tetragonal MnTi₃Se₈S₉ [P4/nmm, #129], 300 K; ML-r2SCAN+rVV10; κL (isotopically pure) 2.26 W m⁻¹ K⁻¹